Surrogate-model predictions

When the C_S-Hf_W pair in 2H-WS2 (P63/mmc) is calculated with surrogate HSE06 (remark: shallow levels aren't counted), the -1/-2 transition level relative to the CBM (downward) is 0.66 eV.
We ran estimated HSE06 on magnesium replacing a zinc atom beside carbon substituting for zinc in wurtzite ZnO (P63mc) (remark: shallow levels aren't counted) and found that its charge transition level (+2/0) below the conduction band minimum is 0.29 eV.
We ran ML-predicted HSE06 on the nearest-neighbour pair of a single Fe atom replacing Al and one Be atom in place of a host Al atom in alpha-Al2O3 (R-3c) (remark: shallow levels aren't counted) and found that its depth of the +1/0 level below the CBM is 7.07 eV.
We ran surrogate HSE06 on Pd at a site normally held by Si directly beside a single Cu interstitial in c-Si (remark: shallow levels aren't counted) and found that its CBM-referenced depth of ε(0/-1) is 0.29 eV.
We ran ML-estimated HSE06 on the Br_Te substitutional defect and the F_Te substitutional defect on neighbouring sites in zinc-blende CdTe (remark: shallow levels aren't counted) and found that its energy of the +2/0 transition below the conduction band bottom is 0.34 eV.
We ran ML-HSE06 on the Ti_Si-Zn_Si complex in sinoite (Si2N2O) (remark: shallow levels aren't counted) and found that its -1/-2 level below the conduction band minimum is 4.5 eV.
When Fe on B's site next to Lu on B's site in bulk hexagonal BN is calculated with estimated HSE06 (remark: shallow levels aren't counted), the E_C − ε(0/-1) is 2.31 eV.
When the nearest-neighbour pair of the C interstitial and interstitial H in cubic ZnSe is calculated with ML-predicted HSE06 (remark: shallow levels aren't counted), the ε(+1/0) measured down from the conduction band edge is 1.21 eV.
When a complex of a Sc_C substitution and a Co interstitial in C (Fd-3m) is calculated with ML-HSE06 (remark: shallow levels aren't counted), the 0/-1 transition level relative to the CBM (downward) is 0.33 eV.
We ran ML-estimated HSE06 on Mo on Be's site next to Nb on Be's site in bromellite (BeO) (remark: shallow levels aren't counted) and found that its -1/-2 transition level relative to the CBM (downward) is 1.28 eV.
We ran ML-predicted HSE06 on a Sr atom occupying a Zr site paired with Te in place of one O atom in monoclinic ZrO2 (P21/c) (remark: shallow levels aren't counted) and found that its +2/0 thermodynamic level below the CBM is 3.44 eV.
When P at an Al site beside a B_Al substitution in wurtzite AlN is calculated with ML-predicted HSE06 (remark: shallow levels aren't counted), the transition level below conduction band (+2/0) is 1.87 eV.
When chlorine on the fluorine site paired with nitrogen substituting for fluorine in fluorite CaF2 is calculated with surrogate HSE06 (remark: shallow levels aren't counted), the -1/-2 thermodynamic level below the CBM is 3.98 eV.
When Li on Ga's site next to interstitial Fe in wurtzite GaN is calculated with estimated HSE06 (remark: shallow levels aren't counted), the energy of the 0/-1 transition below the conduction band bottom is 1.12 eV.
When a complex of Br substituting for S and the Ti-on-Mo substitution at nearest-neighbour separation in bulk 2H-MoS2 is calculated with surrogate HSE06 (remark: shallow levels aren't counted), the ε(0/-1) measured down from the conduction band edge is 1.26 eV.
We ran estimated HSE06 on a nearest-neighbor pair of substitutional Y on the Hf sublattice and Re substituting for Si in HfSiO4 (I41/amd) (remark: shallow levels aren't counted) and found that its 0/-1 thermodynamic level below the CBM is 2.61 eV.